Estimates for ideal, clean interfaces

[ML-predicted r²SCAN+rVV10] film of cubic YPo (100) on CaFe2O4-type strontium yttrium oxide (100) (remark: this method failed a lab check: work of separation): interface separation energy = 0.66 J/m2
[ML-predicted r²SCAN+rVV10] chromium (110) in contact with sodium oxide (110) (remark: this method failed a lab check: a work of adhesion's change between two substrates): work of interfacial separation per unit area = 1.54 J/m2
[ML-predicted r²SCAN+rVV10] film of kesterite-type CZTS (100) on tetragonal Na2HgO2 (001): interface separation energy = 0.22 J/m2
[ML-predicted r²SCAN+rVV10] film of orthorhombic Pt2Ge3 (100) on orthorhombic CaTi2O4 (010): interface separation energy = 2.09 J/m2
[ML-predicted r²SCAN+rVV10] film of rhombohedral Pt2Te3 (0001) on trigonal lanthanum oxide (0001) (remark: this method failed a lab check: work of separation): interface separation energy = 0.47 J/m2
[ML-predicted r²SCAN+rVV10] film of orthorhombic rubidium pentasulfide (001) on β-Li3Sb (100): interface separation energy = 1.02 J/m2
[ML-predicted r²SCAN+rVV10] film of trigonal calcium iodide (0001) on cubic sodium sulfide (111): interface separation energy = 0.19 J/m2
[ML-predicted r²SCAN+rVV10] I4/mmm TaNi2(001) on R-3m RbLaSe2(0001) (remark: this method failed a lab check: work of separation): interface separation energy = 0.34 J/m2